Machine-learning estimates for materials that may not exist (not simulated directly):

ML-r2SCAN with HSE06 band edges run on TiH2 on AlGaN2(000-1) (remark: this method failed a lab check) finished: n-SBH = 1.38 eV
ML-r2SCAN with HSE06 band edges run on ScAg4 on AlN(000-1) (remark: this method failed a lab check) finished: n-SBH = 2.24 eV